| crystal | space group | functional | E_f [eV/atom] |
|---|---|---|---|
| Hf5Al2In2 | Cmce | ML-r2SCAN | -0.30 |